Estimates for ideal, clean interfaces

ML-predicted r²SCAN+rVV10 predicts that cubic BaS(100) with a hcp Lu(0001) overlayer (remark: this method failed a lab check: work of separation) has a separation work of 1 J/m2.
ML-predicted r²SCAN+rVV10 predicts that rhombohedral TlErS2(0001) with a hexagonal ZnS(0001)A overlayer has a separation work of 0.3 J/m2.
ML-predicted r²SCAN+rVV10 predicts that orthorhombic CoGe2(110) with a tetragonal WSi2(101) overlayer has a separation work of 3.1 J/m2.
ML-predicted r²SCAN+rVV10 gives P4/nmm InBi(001) on I-42m V3S(110) a separation work of 1.1 J/m2.
ML-predicted r²SCAN+rVV10 predicts that orthorhombic BaPd(111) with a tetragonal CoSn2(101) overlayer has a separation work of 1.5 J/m2.
ML-predicted r²SCAN+rVV10 predicts that TaN(10-10) [P-62m] with a L21 Co2MnAl(111) overlayer has a separation work of 4.6 J/m2.
ML-predicted r²SCAN+rVV10 gives the V-terminated V3Si(111)/Nb(110) interface (remark: this method has passed no lab check, and failed one on pairs that react) an ideal work of separation (W_sep) of 4.3 J/m2.
ML-predicted r²SCAN+rVV10 gives hexagonal SrAg5(10-10) with a hexagonal ScB2(11-20) overlayer a separation work of 2.5 J/m2.
ML-predicted r²SCAN+rVV10 predicts that orthorhombic Zn2SnO4(100) [spinel (110)] with a cubic CoSi(110) overlayer (remark: this method failed a lab check: work of separation) has a separation work of 2 J/m2.
ML-predicted r²SCAN+rVV10 gives orthorhombic In4Se3(010) with a cubic YSe(100) overlayer (remark: this method failed a lab check: work of separation) a separation work of 0.6 J/m2.
ML-predicted r²SCAN+rVV10 gives F-43m NiMnSb(110) on Pnma SrGd2O4(001) (remark: this method failed a lab check: work of separation) a separation work of 1.3 J/m2.
ML-predicted r²SCAN+rVV10 predicts that cubic CaS(100) with a β-Mo2N(001) overlayer (remark: this method failed a lab check: work of separation) has a separation work of 1 J/m2.